Estimates, from a fitted model

# ML-estimated elastic constant C12 [GPa]; ML-estimated Young modulus [GPa]; ML-estimated enthalpy of formation from the elements [eV/atom]; ML-estimated Debye temperature [K]; ML-estimated volume per atom [Å³]
LiSe2Tm 27, 70, -1.90, 249, 22.7
EuScFe2B4C 80, 254, -0.57, 526, 10.96
MnSb4 24, 81, -0.08, 233, 25.8
Ge0.1Sn0.9O2 110, 261, -1.97, 556, 11.57
Sm0.6Nd0.4VO4 49, 120, -3.15, 393, 14.18
Mg0.99Mn0.01O2H2 43, 88, -1.92, 576, 8.19
Nb0.14P0.86 42, 126, -0.33, 421, 17.44
Li3DyBi2Se2O4 51, 80, -1.85, 260, 16.40